These calculated values have been blurred a little, so none is exact

approximate hybrid DFT (HSE06) run on HfO2 (space group Pca21), C on O's site next to a vacancy of O finished: transition level ε(4-/2-) measured down from the CBM = 0.48 eV
approximate hybrid DFT (HSE06) run on β-Ga2O3 (space group C2/m), Be on Ga's site next to N on O's site (remark: Be_Ga–N_O(+4) has rearranged away from the named sites; Be_Ga–N_O(+4) may not be converged; the host may rearrange around Be_Ga–N_O(+3); the host may rearrange around Be_Ga–N_O(+4)) finished: transition level ε(3+/4+) measured down from the CBM = 2.6 eV
approximate hybrid DFT (HSE06) run on wurtzite aluminum nitride, Ca_Al–O_N complex finished: transition level ε(0/+) measured down from the CBM = 4.98 eV
approximate hybrid DFT (HSE06) run on beta-silicon nitride (space group P63/m, No. 176), Al_Si–Ge_Si complex (remark: Al_Si–Ge_Si(-3) has rearranged away from the named sites; some electrons of Al_Si–Ge_Si(-3) may be the host's own) finished: transition level ε(3-/-) measured down from the CBM = 0.8 eV